In place of calculations or measurements, all entries below give a machine-learned model's estimate of what the named method would yield. Some random noise has been added.

For the binding energy (drop in energy from two distant neutral defects to one neutral pair) for Ru substituting for Si immediately neighbouring the S-on-Ge substitution in SiGe, the ML-predicted HSE06 value is 1.83 eV.
Within the ML-predicted r2SCAN approximation, the best-site segregation energy for the Nb_i defect at the boundary between Si(110) and a film of ScSn2 (remark: an idealized interface) takes the value -1.6 eV.
Going by ML-predicted r2SCAN+rVV10, the work of separation for Sn(100)/V-ended SrVO3(001) (cubic perovskite structure) with F at a coverage of 1/2 ML between film and substrate (remark: this method has passed no lab check, and failed one on pairs that react) should be about 0.9 J/m².
The value we adopt for the ML-predicted HSE06 binding energy (separated minus paired, all defects neutral) of a defect pair in AlAs with an extra Ta atom between lattice sites next to Bi on the As sublattice is 0.44 eV.
Property: pair stabilization energy (energy saved by combining two neutral defects into a neutral complex); system: In2O3 (Ia-3) with Sc on the In sublattice sitting right next to an extra Mn atom between lattice sites; ML-predicted HSE06 value: 0.7 eV.
The short answer is that the ML-predicted HSE06 incremental binding energy (separate cluster and interstitial minus the combined complex, all neutral) for the Mn_i defect added to the dopant-decorated vacancy AsV in Ge is 3.62 eV.
For a system consisting of substitutional Sr and substitutional Nb on the Si site side by side in Si (Fd-3m) (remark: all defects neutral), the ML-predicted HSE06 pair binding energy is about 3.5 eV.
Based on ML-predicted HSE06, the pair binding energy (energy of the isolated neutral defects minus that of the neutral pair) for the nearest-neighbour pair of the Ag-on-Ge substitution and a single Ru interstitial in rutile GeO2 is estimated at 3.7 eV.
Here the binding energy (separated minus paired, all defects neutral) for the La-on-Al substitution adjacent to one Zn atom in place of a host Al atom in α-Al2O3 is given by ML-predicted HSE06 as about 1.03 eV.
The entry for the Na interstitial at the interface of Si(110) with an overlayer of Ni3B (remark: an idealized interface) records the ML-predicted r2SCAN segregation energy (best interface site versus semiconductor bulk, negative values favour pile-up) as about -1.63 eV.
The ML-predicted r2SCAN number for the segregation energy (final minus initial energy as the dopant leaves the semiconductor interior for the best interface site) of Ag at an interstitial site at the buried interface of ZrPt3-covered Si(111) (remark: an idealized interface) is about -2.37 eV.
Property: interface segregation energy; system: the NbCrN/Si(001) heterointerface hosting Al on a host lattice site (remark: an idealized interface); ML-predicted r2SCAN value: -1.1 eV.
The association energy (energy released on pairing, with all species neutral) for the Ti_i defect next to interstitial Fe in orthorhombic Si2N2O, according to ML-predicted HSE06, is about 2.75 eV.
